tetragonal Li2Ge2Te3 [#139] by ML-DFT-r2SCAN → r2SCAN high-frequency relative permittivity 23.9
amorphous germanium-tellurium-sulfur (63 at.% Ge, 16 at.% Te and 21 at.% S) by ML-DFT-r2SCAN (remark: a learned potential made the glass) → DC dielectric constant 24.3